Estimates, from a fitted model

Columns: ML-estimated band gap [eV]; ML-estimated atomic volume [Å³]; ML-estimated point of fusion [kelvin]
EuIn0.2Ga1.8Se4 = 2.18 26.4 1300
SrGa2S4 = 3.98 23.6 1400
K2WS4 = 2.51 28.1 900
InBaAsSe = 1.21 30.9 1400
W2K2S2O11 = 3.94 15.22 880
Ge0.1Nb0.9O2F = 3.47 13.68 1300
SrNdAsS = 1.60 27.3 2200
MnRbGe3N3 = 1.47 17.43 1100